Estimated by a model fitted to DFT

At the ML-predicted r2SCAN+rVV10 level, P63/mmc V2AlC(0001) on Fm-3m Ca(110) shows a work of separation per unit area of 2 J m-2. At the ML-predicted r2SCAN+rVV10 level, the YH$_{2}$ (111) (Fm$\bar{3}$m)/ZrTe$_{3}$ (001) (P2$_{1}$/m) interface shows a work of separation per unit area of 1.2 J m-2. At the ML-predicted r2SCAN+rVV10 level, P-4m2 AlInAs2(112) [zincblende (110)] on Fm-3m KF(100) shows a work of separation per unit area of 0.3 J m-2. At the ML-predicted r2SCAN+rVV10 level, the MnPt (101) (P4/mmm)/YMg (111) (Pm$\bar{3}$m) interface shows a work of separation per unit area of 2.8 J m-2. At the ML-predicted r2SCAN+rVV10 level, P6/mmm SrPd5(10-10) on Fd-3m LiGa(100) shows a work of separation per unit area of 3.4 J m-2. At the ML-predicted r2SCAN+rVV10 level, the SrZnF$_{4}$ (001) (I4$_{1}$/a)/CaS (100) (Fm$\bar{3}$m) interface shows a work of separation per unit area of 1.1 J m-2. At the ML-predicted r2SCAN+rVV10 level, the MoGe$_{2}$ (001) (Pnma)/MgSb$_{2}$O$_{6}$ (100) (P4$_{2}$/mnm) interface (remark: this method failed a lab check: work of separation) shows a work of separation per unit area of 2.2 J m-2. At the ML-predicted r2SCAN+rVV10 level, P42/mnm MgF2(110) on Pa-3 ZnSe2(100) shows a work of separation per unit area of 0.4 J m-2. According to ML-predicted r2SCAN+rVV10, the CaZnF$_{4}$ (001) (I4$_{1}$/a)/Ba$_{3}$SiO$_{5}$ (001) (I4/mcm) interface has a work of separation per unit area of 1 J m-2. At the ML-predicted r2SCAN+rVV10 level, the Pt$_{3}$Si (11$\bar{1}$) (C2/m)/Hf (0001) (P6$_{3}$/mmc) interface shows a work of separation per unit area of 5.4 J m-2. According to ML-predicted r2SCAN+rVV10, the W (110) (Im$\bar{3}$m)/NdSe (100) (Fm$\bar{3}$m) interface has a work of separation per unit area of 2.2 J m-2. According to ML-predicted r2SCAN+rVV10, the Pd (001)/Nb$_{2}$O$_{5}$ (100) (B-type pentoxide structure) interface (remark: this method failed a lab check: a work of adhesion's change between two substrates) has an interface separation energy of 1.2 J m-2.